A fitted model's guesses for materials that may not exist

We ran ML-r²SCAN+rVV10 on a Pm-3m TiRe(100)/Fm-3m Ir(111) stack and found that its shortest interatomic distance across the interface is 2.5 Å. We ran ML-r²SCAN+rVV10 on a P3₁21 GeO₂(10-10)/Pbam PbZrO₃(001) stack and found that its shortest interatomic distance across the interface is 1.8 Å. When a P-4m2 Ga₂AsP(100) [zincblende (110)]/I-42d AgAlTe₂(101) stack is calculated with ML-r²SCAN+rVV10, the shortest interatomic distance across the interface is 2.4 Å. When an I4/mmm Ca₂ZnN₂(001)/R3m CsGeI₃(11-20) stack is calculated with ML-r²SCAN+rVV10, the shortest interatomic distance across the interface is 3.1 Å. When C2/m Ni3Sn4(001) on P63/mmc Ru2B3(10-11) is calculated with ML-r²SCAN+rVV10, the shortest interatomic distance across the interface is 2.1 Å. We ran ML-r²SCAN+rVV10 on Cmc21 Si2N2O(110) on R-3m Bi2Te2Se(0001) and found that its shortest interatomic distance across the interface is 2.6 Å. When a Pm-3m SrTiO₃(100)/P3₁21 BaZnO₂(0001) stack is calculated with ML-r²SCAN+rVV10, the shortest interatomic distance across the interface is 1.9 Å. We ran ML-r²SCAN+rVV10 on a P4₂/mnm CoGa₃(001)/R-3m Sb(0001) stack and found that its shortest interatomic distance across the interface is 2.6 Å. When a Fm-3m Ag(111)/P-3m1 GeSe₂(0001) stack is calculated with ML-r²SCAN+rVV10, the shortest interatomic distance across the interface is 2.6 Å. We ran ML-r²SCAN+rVV10 on a P4₂/mnm CoF₂(100)/C2/c GdNbO₄(22-1) stack, lattice match 3 and found that its shortest interatomic distance across the interface is 1.9 Å. When Pm-3n W(111) on Pn-3m SiC2N4(111) is calculated with ML-r²SCAN+rVV10, the shortest interatomic distance across the interface is 2.1 Å. When a Pnma CaSnO₃(100)/P2₁/c SrNb₂O₆(101) stack is calculated with ML-r²SCAN+rVV10, the shortest interatomic distance across the interface is 2.0 Å.